Estimates from a network trained on simulations for real and hypothetical materials (not simulated directly).

silicon indium yttrium oxynitride glass (In/(Si+In+Y) = 0.38, Y/(Si+In+Y) = 0.16, N/(N+O) = 0.16) | ML-r2SCAN with HSE06's shift (remark: a learned potential made the glass; this method failed a lab check) | estimated Tauc bandgap E_g: 3.62 eV
Si0.64Al0.2Y0.1Ge0.06O1.85 glass | ML-r2SCAN with HSE06's shift (remark: a learned potential made the glass; this method failed a lab check) | estimated Tauc bandgap E_g: 6.26 eV
amorphous Se72Ca20Al8 oxynitride with 37% N | ML-r2SCAN with HSE06's shift (remark: a learned potential made the glass; this method failed a lab check) | estimated Tauc bandgap E_g: 3.59 eV
Si0.85Al0.15O1.93 glass | ML-r2SCAN with HSE06's shift (remark: a learned potential made the glass; this method failed a lab check) | estimated Tauc bandgap E_g: 7.19 eV
B0.91Si0.09O1.54 glass | ML-r2SCAN with HSE06's shift (remark: a learned potential made the glass; this method failed a lab check) | estimated Tauc bandgap E_g: 8.03 eV
Al0.59Nb0.3Hf0.11O1.855 glass | ML-r2SCAN with HSE06's shift (remark: a learned potential made the glass; this method failed a lab check) | estimated Tauc bandgap E_g: 4.41 eV
Ta0.24As0.13Se0.17S0.46 glass | ML-r2SCAN with HSE06's shift (remark: a learned potential made the glass; this method failed a lab check) | estimated Tauc bandgap E_g: 1.89 eV
As0.6Sb0.22S0.18 glass | ML-r2SCAN with HSE06's shift (remark: a learned potential made the glass; this method failed a lab check) | estimated Tauc bandgap E_g: 0.62 eV
Ge0.58Sb0.14S0.28 glass | ML-r2SCAN with HSE06's shift (remark: a learned potential made the glass; this method failed a lab check) | estimated Tauc bandgap E_g: 0.43 eV
amorphous B72P28 oxynitride with 11% N | ML-r2SCAN with HSE06's shift (remark: a learned potential made the glass; this method failed a lab check) | estimated Tauc bandgap E_g: 6.23 eV
Ag0.02Si0.05As0.93 glass | ML-r2SCAN with HSE06's shift (remark: a learned potential made the glass; this method failed a lab check) | estimated Tauc bandgap E_g: 0.82 eV
Ge0.44As0.17Se0.39 glass | ML-r2SCAN with HSE06's shift (remark: a learned potential made the glass; this method failed a lab check) | estimated Tauc bandgap E_g: 0.76 eV